Task: estimate the ML-r2SCAN+rVV10 with HSE06 band edges result for SrGd$_{2}$O$_{4}$ (100) with a Rb$_{2}$S (111) overlayer (remark: 4f levels left out).
Answer: valence offset (film less substrate) 0.74 eV

Q: What does ML-r2SCAN+rVV10 with HSE06 band edges give for SrO (100) with an AgAlTe$_{2}$ (110) overlayer?
A: The valence offset (film less substrate) is 1.43 eV.